- rhombohedral Sr6CaZr(BO3)6 (#148), O-site N: ML-HSE06 (remark: further charges may be stable) (+/0) charge transition level above the VBM 0.78 eV
- monoclinic ZrAs2O7 (#15): ML-r2SCAN formation energy from the elements -2.05 eV/atom
- tetragonal Re4Si4HgSe3 (#107): ML-r2SCAN r2SCAN electronic dielectric constant 16.2
- CaPrAu3 (Cmcm), (101) surface: ML-r2SCAN WF 3.27 eV
- amorphous Mg40Sc33La27 oxynitride with 7% N: an ML model of a learned potential mass per unit volume 4.40 g/cm3
- Cu (Fm-3m), dilute V solute: ML-r2SCAN dissolution energy from the elemental solute 0.81 eV
- triclinic HfTi2PbO8 (#1): ML-r2SCAN+rVV10 bulk modulus B 175 GPa
- ZrZn2Sn (P4/mmm), (212) surface: ML-r2SCAN WF 4.03 eV
- LaOCl(001)–Sr(001) interface: ML-r2SCAN+rVV10 with HSE06 band edges Ec − EF at the interface 0.41 eV
- CaCo3(CO3)4 (R3): ML-r2SCAN+U electron effective mass m* 24.6 m₀
- Hf2Si(101) [I4/mcm] grown on ScPO4(110) [I4_1/amd]: ML-r2SCAN+rVV10 (remark: this method failed a lab check) ideal work of separation 1.34 J m⁻²
- β-Al0.75In0.5Ga0.75O3/β-(AlxGa1−x)2O3 (x = 0.375) heterostructure, pseudomorphic on β-Al0.25Ga1.75O3(010): an ML model of a dielectric-dependent hybrid + spin-orbit coupling (remark: this method failed a lab check) band offset CBM(β-Al0.75Ga1.25O3) − CBM(β-Al0.75In0.5Ga0.75O3) 0.87 eV